# Properties predicted by machine learning for materials that may not exist

YCo3(BO3)4 (#155) / ML-r²SCAN+U / shear modulus: 90 GPa
ScRhIrAl (#216) / ML-r2SCAN / shear modulus: 105 GPa
Na3ScCr2S6 (#12) / ML-r2SCAN / shear modulus: 40.1 GPa
AsNi3Ge2 (#191) / ML-r2SCAN / shear modulus: 60 GPa
Al3BP4 (#215) / ML-r2SCAN / shear modulus: 63 GPa
FeMo2Si6 (#21) / ML-r2SCAN / shear modulus: 164 GPa
Ga2SeSi (#4) / ML-r2SCAN / shear modulus: 40.0 GPa
In3Ga9Al2 (#71) / ML-r2SCAN / shear modulus: 11.1 GPa